Estimates for ideal, clean interfaces

crystal  method  work of separation [J/m²]
orthorhombic LaYO$_3$(110)/4H SiC(0001)A  surrogate r²SCAN+rVV10  2.92
Fm-3m VN(100) on Fd-3m NdPt2(100)  surrogate r²SCAN+rVV10  2.05